orthorhombic InGaN$_{2}$ (100) [wurtzite (11-20)]/tetragonal Ba$_{2}$ZnN$_{2}$ (110), fit 3 was studied in ML-r²SCAN+rVV10 (remark: this method failed a lab check), where its work of separation equals 1.47 J/m^2. Within ML-r²SCAN+rVV10, monoclinic Nb$_{2}$O$_{5}$ (001)/orthorhombic SrSi$_{6}$N$_{8}$ (100) (remark: this method failed a lab check) is found to have a work of separation of 2.29 J/m^2. Within ML-r²SCAN+rVV10, cubic CsF (100)/chalcopyrite AgInTe$_{2}$ (001) (remark: this method failed a lab check) is found to have a work of separation of 0.12 J/m^2. perovskite YCrO$_{3}$ (110)/hexagonal Ru$_{2}$B$_{3}$ (10-12) was studied in ML-r²SCAN+rVV10 (remark: this method failed a lab check), where its work of separation equals 2.51 J/m^2. tetragonal La$_{2}$O$_{2}$Te (102)/tetragonal BiOI (001), fit 2 was studied in ML-r²SCAN+rVV10 (remark: this method failed a lab check), where its work of separation equals 0.34 J/m^2. Within ML-r²SCAN+rVV10, monoclinic TiO (201)/cubic ZrRu (100) (remark: this method failed a lab check) is found to have a work of separation of 3.62 J/m^2. monoclinic Bi$_{2}$Se$_{3}$O$_{10}$ (100)/hexagonal ZnS (10-10) [4H polytype] was studied in ML-r²SCAN+rVV10 (remark: this method failed a lab check), where its work of separation equals 0.45 J/m^2. Within ML-r²SCAN+rVV10, cubic CoAl (110)/cubic InAs (110), fit 2 (remark: this method failed a lab check) is found to have a work of separation of 1.78 J/m^2. fcc Pt (100)/tetragonal SrNb$_{4}$O$_{6}$ (001) was studied in ML-r²SCAN+rVV10 (remark: this method failed a lab check), where its work of separation equals 2.37 J/m^2. Pnma Co2Si(101) on R-3m NaInSe2(01-12), fit 2 was studied in ML-r²SCAN+rVV10 (remark: this method failed a lab check), where its work of separation equals 1.67 J/m^2. Within ML-r²SCAN+rVV10, cubic ZnFe$_{2}$O$_{4}$ (111)/cubic BaSnO$_{3}$ (100) (remark: this method failed a lab check) is found to have a work of separation of 2.13 J/m^2. I4/mmm La2O2Te(101) on P3221 SiO2(01-11) was studied in ML-r²SCAN+rVV10 (remark: this method failed a lab check), where its work of separation equals 1.45 J/m^2. Within ML-r²SCAN+rVV10, orthorhombic ScAlN$_{2}$ (110) [wurtzite (10-10)]/trirutile ZnSb$_{2}$O$_{6}$ (100) (remark: this method failed a lab check) is found to have a work of separation of 2.38 J/m^2. rhombohedral CdCl$_{2}$ (0001)/apatite Ca$_{5}$P$_{3}$O$_{12}$F (11-20) was studied in ML-r²SCAN+rVV10 (remark: this method failed a lab check), where its work of separation equals 0.24 J/m^2. B2 TiTc (100)/rhombohedral As (0001) was studied in ML-r²SCAN+rVV10 (remark: this method failed a lab check), where its work of separation equals 3.64 J/m^2. cubic ScSb (100)/defect chalcopyrite ZnIn$_{2}$Se$_{4}$ (001) was studied in ML-r²SCAN+rVV10 (remark: this method failed a lab check), where its work of separation equals 0.81 J/m^2. tetragonal Zr$_{3}$Te (110)/half-Heusler NbFeSb (110) was studied in ML-r²SCAN+rVV10 (remark: this method failed a lab check), where its work of separation equals 3.79 J/m^2. Within ML-r²SCAN+rVV10, hexagonal WSe$_{2}$ (0001)/orthorhombic Ag$_{3}$Sn (100) (remark: this method failed a lab check) is found to have a work of separation of 0.46 J/m^2. Within ML-r²SCAN+rVV10, Pm-3m LaAlO3(110) on I-42d MgSnAs2(101) (remark: this method failed a lab check) is found to have a work of separation of 0.91 J/m^2. P-3m1 SrZn2P2(0001) on P-3m1 La2O2S(0001) was studied in ML-r²SCAN+rVV10 (remark: this method failed a lab check), where its work of separation equals 0.92 J/m^2. tetragonal Ta$_{5}$Si$_{3}$ (110)/orthorhombic YCuS$_{2}$ (101) was studied in ML-r²SCAN+rVV10 (remark: this method failed a lab check), where its work of separation equals 2.13 J/m^2. Within ML-r²SCAN+rVV10, P63/mmc Tl(0001) on P2/c ZnWO4(010) (remark: this method failed a lab check) is found to have a work of separation of 0.50 J/m^2. I4/mmm In(001) on P-6m2 WC(11-20), fit 4 was studied in ML-r²SCAN+rVV10 (remark: this method failed a lab check), where its work of separation equals 2.47 J/m^2. Within ML-r²SCAN+rVV10, trigonal MgBr$_{2}$ (0001)/cubic KZnF$_{3}$ (100) (remark: this method failed a lab check) is found to have a work of separation of 0.27 J/m^2. tetragonal TaAs (001)/trigonal CaMg$_{2}$N$_{2}$ (10-11), fit 2 was studied in ML-r²SCAN+rVV10 (remark: this method failed a lab check), where its work of separation equals 1.82 J/m^2. Fm-3m LiI(100) on Imma MgB7(010) was studied in ML-r²SCAN+rVV10 (remark: this method failed a lab check), where its work of separation equals 0.76 J/m^2. cubic LaPt$_{2}$ (110)/orthorhombic CaTiO$_{3}$ (010), fit 4 was studied in ML-r²SCAN+rVV10 (remark: this method failed a lab check), where its work of separation equals 2.10 J/m^2. Within ML-r²SCAN+rVV10, marcasite-type NiSb$_{2}$ (010)/trigonal ZrS$_{2}$ (0001) (remark: this method failed a lab check) is found to have a work of separation of 0.30 J/m^2. Within ML-r²SCAN+rVV10, Fm-3m NaF(100) on P63/mmc Be(0001) (remark: this method failed a lab check) is found to have a work of separation of 0.32 J/m^2. P6/mmm ZrB2(10-11) on P3121 Te(10-10) was studied in ML-r²SCAN+rVV10 (remark: this method failed a lab check), where its work of separation equals 1.71 J/m^2. Within ML-r²SCAN+rVV10, fcc Pt (100)/rhombohedral Al$_{6}$Ge$_{5}$ (11-20) (remark: this method failed a lab check) is found to have a work of separation of 4.98 J/m^2. F-43m BeS(110) on P63/mmc BN(0001) was studied in ML-r²SCAN+rVV10 (remark: this method failed a lab check), where its work of separation equals 0.27 J/m^2.